Machine-learning estimates for real and hypothetical materials (not simulated directly):

Within ML-r²SCAN+rVV10, a film of P6₃/mcm Ti₅Si₃ (0001) on Cmcm YGe (001) is found to have a contact potential of -0.07 eV.

Within ML-r²SCAN+rVV10, a film of P6₃/mmc Ho (0001) on P6̄m2 WN (0001), coincidence cell 3 is found to have a contact potential of -2.46 eV.

Within ML-r²SCAN+rVV10, Pm-3m ScAl3(100) on P-3m1 Ag2F(01-11) is found to have a contact potential of -0.59 eV.

a film of I4/mmm NbPd₃ (001) on Fm3̄m TbTe (100), coincidence cell 2 was studied in ML-r²SCAN+rVV10, where its contact potential equals 1.52 eV.

a film of P2₁/c Co₂Al₉ (101) on Fm3̄m Al (100) was studied in ML-r²SCAN+rVV10, where its contact potential equals -0.16 eV.

a film of Cmc2₁ MoP₂ (010) on P4/nmm ZrSiS (001) was studied in ML-r²SCAN+rVV10, where its contact potential equals 0.13 eV.

Within ML-r²SCAN+rVV10, a film of Im3̄m Li (100) on P6₃/mmc Mg (0001) is found to have a contact potential of -0.81 eV.

Fm-3m Pd(111) on Pnnm CrB4(001) was studied in ML-r²SCAN+rVV10, where its contact potential equals 0.55 eV.